We used a machine-learned model to estimate what the named method would give for every value below; these are not calculations or measurements. Some random noise has been added.

Entry for one N atom in place of a host Ge atom located at the Ge(001)/CoSi (FeSi type) boundary (remark: an idealized interface): ML-estimated r2SCAN bulk-to-interface transfer energy (dopant energy at the best interface site minus that in the semiconductor) = -2.29 eV.
Property: work of separation; system: In(101) on Al2O3(100) (β-gallia structure) with 1.2e15 atoms/cm² of O between them (remark: this method failed a lab check: a work of adhesion's change between two substrates); ML-estimated r2SCAN+rVV10 value: 1.18 J/m2.
The predicted interfacial segregation energy (energy at the preferred interface site, taking the semiconductor interior as zero) for substitutional P on the Si site at the plane of contact between amorphous Y2O3 and Si(001) (remark: an idealized interface; a learned potential made the glass), using ML-estimated r2SCAN, is -0.5 eV.
The table lists the ML-estimated HSE06 defect-pair binding energy for substitutional Al on the Ga site in the first coordination shell of Br at a site normally held by As in InGaAs2 (remark: all defects neutral) as 0.44 eV.
If you need the pair stabilization energy (energy saved by combining two neutral defects into a neutral complex) for the nearest-neighbour pair of substitutional Sc on the Zr site and substitutional P on the O site in ZrO2, ML-estimated HSE06 gives 1.6 eV.
What does ML-estimated r2SCAN give for the work of separation (relaxed, with the impurity staying on whichever surface gives the lower energy) of the Ru(0001)/lithium niobate-type LiTaO3(10-10) interface after the addition of C at 1/4 monolayer coverage (remark: not checked against measurements)? 0.5 J/m2.
With ML-estimated r2SCAN+rVV10, the work of separation (relaxed separated slabs minus the joined interface, per unit area, with the impurity on its preferred side) for Cr(110) bonded to NbO(110) (niobium monoxide structure) with H at a dose of 1.3e15 cm^-2 in between (remark: this method has passed no lab check, and failed one on pairs that react) is 2.7 J/m².
[ML-estimated HSE06] The defect binding energy (pair and separate parts all uncharged, positive means bound) for a single In vacancy in crystalline InGaZnO4, with Ga and Zn ordered in rows after capturing one S atom in an interstitial position is 6.26 eV.
For the separation energy per unit area (after relaxation, impurity kept on the side that minimizes the energy) of the Sb(0001)/CoSi2(110) (fluorite structure) boundary decorated with 2.5e14 atoms/cm² of C (remark: this method has passed no lab check, and failed one on pairs that react), ML-estimated r2SCAN+rVV10 yields 1.5 J/m2.
System: a defect pair in GaSb with substitutional Si on the Sb site next to a single Ga vacancy; functional: ML-estimated HSE06; complex binding energy (sum of the two neutral formation energies minus that of the neutral pair): -0.4 eV.
System: the Zn_i defect at the buried interface of YGe-covered Si(111) (remark: an idealized interface); functional: ML-estimated r2SCAN; energy of segregation (dopant at the optimal interface site minus dopant in the semiconductor): -1.3 eV.
The ML-estimated r2SCAN data give the work of separation for the interface between Ir(111) and Fe2P-type Pd2Si(11-21) containing F at an areal density of 1.9 nm^-2 (remark: not checked against measurements) as 2.37 J/m².
The best-site segregation energy for an interstitial Ta atom at the interface of Si(001) with an overlayer of amorphous SiO1.22N0.52 (remark: an idealized interface; a learned potential made the glass), according to ML-estimated r2SCAN, is -0.51 eV.
For a system consisting of Si occupying one O site with substitutional Mg on the In site as its nearest neighbour in In2O3 (Ia-3) (remark: all defects neutral), the ML-estimated HSE06 pair binding energy is 2.35 eV.
The value we adopt for the ML-estimated HSE06 binding energy (neutral pair relative to its separate neutral parts, positive if bound) of a complex of a single Li interstitial and the Cd-on-Ge substitution at nearest-neighbour separation in SiGe (F-43m) is about 1.87 eV.
The entry for the first-neighbour pair formed by Co at a site normally held by Si and the Ti interstitial in silicon records the ML-estimated HSE06 defect-pair binding energy (all species neutral, positive for attraction) as about 2.3 eV.
Entry for one Sn atom in place of a host Si atom at the interface of Li on Si(111) (remark: an idealized interface): ML-estimated r2SCAN bulk-to-interface segregation energy = -0.6 eV.
